Note: every value here is a machine-learned estimate of the named method's result; none was calculated or measured. Some random noise has been added.

What does surrogate r2SCAN give for the segregation energy (final minus initial energy as the dopant leaves the semiconductor interior for the best interface site) of Mg on a host lattice site at the interface of Ge(111) with an overlayer of Pd2Ge (Fe2P type) (remark: an idealized interface)? about -1.6 eV.
Modelling the B-on-Si substitution at the plane of contact between V3Si and SiGe(001) (remark: an idealized interface) with surrogate r2SCAN, one finds that the dopant segregation energy is -1.32 eV.
[surrogate r2SCAN] The segregation energy (best interface site versus semiconductor bulk, negative values favour pile-up) for Ag at an interstitial site sitting between the Hf3Ge2 film and the Ge(110) surface (remark: an idealized interface) is -1.90 eV.
If you need the segregation energy (dopant energy at the best interface site minus that inside the semiconductor) for one vanadium atom in an interstitial position in the interfacial region of Pt (fcc)/Ge(001) (remark: an idealized interface), surrogate r2SCAN gives -2.11 eV.
The surrogate r2SCAN data give the segregation energy (negative when the best interface site is more stable than a site inside the semiconductor) for one N atom in place of a host Si atom at the interface between CoSi2 and Si(110) (remark: an idealized interface) as -1.4 eV.
Checked the surrogate r2SCAN segregation energy (final minus initial energy as the dopant leaves the semiconductor interior for the best interface site) for S substituting for Si at the amorphous Y2O3/SiGe(001) interface (remark: an idealized interface; a learned potential made the glass) and got -2.0 eV.
The value we adopt for the surrogate r2SCAN solute segregation energy (energy with the dopant at its preferred interface site less that with it in the semiconductor) of Mo on Si(001) with Hf at an interstitial site at the interface (remark: an idealized interface) is -2.1 eV.
Question: For interstitial Li placed at the Ta5Si3 (relaxed from COD 1528331)-on-Si(111) interface (remark: an idealized interface), what is the best-site segregation energy in surrogate r2SCAN? Answer: -0.32 eV.
For a system consisting of Fe at an interstitial site at an interface site in the Ir2Si (Co2Si type)/Si(110) stack (remark: an idealized interface), the surrogate r2SCAN segregation energy (minimum dopant energy over interface sites minus its energy within the semiconductor) is about -1.5 eV.
Note that the surrogate r2SCAN segregation energy (energy change on moving the dopant from inside the semiconductor to its most stable interface site) for the Zr interstitial sitting between the Yb3Si5 film and the Ge(001) surface (remark: an idealized interface) is about -1.20 eV.
Evaluating the bulk-to-interface segregation energy for the Ta interstitial at an interface site in the LaSn3/Si(110) stack (remark: an idealized interface) with surrogate r2SCAN gives -2.3 eV.
Surrogate r2SCAN predicts the interfacial segregation energy (energy at the preferred interface site, taking the semiconductor interior as zero) for one As atom in place of a host Si atom at the interface that Si(001) forms with amorphous Y0.8Al0.2O1.5 (remark: an idealized interface; a learned potential made the glass) to be about -0.4 eV.
Entry for interstitial Ti at the Sc5Sn3/Si(001) interface (remark: an idealized interface): surrogate r2SCAN interfacial dopant segregation energy = -1.4 eV.
The surrogate r2SCAN functional places the dopant segregation energy for the amorphous Y0.8Sr0.2O1.4/Si(001) heterointerface hosting one Mg atom in place of a host Si atom (remark: an idealized interface; a learned potential made the glass) at -1.36 eV.
Turning to the RhO2/SiGe(001) heterointerface hosting a single Nb interstitial (remark: an idealized interface), the surrogate r2SCAN interface segregation energy amounts to -3.5 eV.
